However they are worded, all statements below give machine-learned estimates of the named method's results, not calculations or measurements. Some random noise has been added.

With the ML-estimated r2SCAN functional, the interface segregation energy for the Ag interstitial at the interface that Si(110) forms with Ca5Ge3 (remark: an idealized interface) works out to about -2.0 eV.
For the segregation energy (energy change on moving the dopant from inside the semiconductor to its most stable interface site) of the Nb_i defect sitting between the amorphous SiO1.22N0.52 film and the Si(001) surface (remark: an idealized interface; a learned potential made the glass), ML-estimated r2SCAN yields -0.35 eV.
The short answer is that the ML-estimated r2SCAN solute segregation energy (energy with the dopant at its preferred interface site less that with it in the semiconductor) for the H interstitial at the WGe2/Si(001) interface (remark: an idealized interface) is about -0.9 eV.
If you need the segregation energy (minimum dopant energy over interface sites minus its energy within the semiconductor) for Ge substituting for Si at the interface of Si(111) with an overlayer of Sc2Pt (remark: an idealized interface), ML-estimated r2SCAN gives -0.1 eV.
If ML-estimated r2SCAN is used for interstitial Ta at the interface that Si(111) forms with NiGe (remark: an idealized interface), the resulting segregation energy (best interface site versus semiconductor bulk, negative values favour pile-up) is -2.3 eV.
What does ML-estimated r2SCAN give for the dopant segregation energy (positive if the dopant prefers the semiconductor interior to every interface site) of Te at a site normally held by Si at the boundary between Si(001) and a film of TiN (remark: an idealized interface)? -2.8 eV.
Question: For the W_i defect at the plane of contact between La and Si(001) (remark: an idealized interface), what is the solute segregation energy (energy with the dopant at its preferred interface site less that with it in the semiconductor) in ML-estimated r2SCAN? Answer: about -2.1 eV.
Using ML-estimated r2SCAN, we find that the interfacial dopant segregation energy for a substitutional S atom placed at the Rh (fcc)-on-Ge(110) interface (remark: an idealized interface) is about -3.07 eV.
The ML-estimated r2SCAN result for the interface segregation energy of the Al_i defect located at the Si(110)/ScNi2Ga (relaxed from COD 1523490) boundary (remark: an idealized interface) is about -3.00 eV.
If ML-estimated r2SCAN is used for Sb on a host lattice site at the interface that Si(001) forms with amorphous Ho2Si2O7 (remark: an idealized interface; a learned potential made the glass), the resulting dopant segregation energy is about -0.37 eV.
The ML-estimated r2SCAN functional places the segregation energy for substitutional Al placed at the Ti5Sn3-on-Si(001) interface (remark: an idealized interface) at -1.3 eV.
Here the segregation energy (energy change on moving the dopant from inside the semiconductor to its most stable interface site) for interstitial Ta placed at the LaGe-on-Si(111) interface (remark: an idealized interface) is given by ML-estimated r2SCAN as -1.62 eV.
ML-estimated r2SCAN predicts the segregation energy (final minus initial energy as the dopant leaves the semiconductor interior for the best interface site) for substitutional Mg at an interface site in the Nb/Si(110) stack (remark: an idealized interface) to be -3.0 eV.
[ML-estimated r2SCAN] The interface segregation energy (referenced to the dopant inside the semiconductor, negative if the best interface site attracts it) for the S_i defect at the interface between Cd (hcp) and Si(111) (remark: an idealized interface) is -3.41 eV.
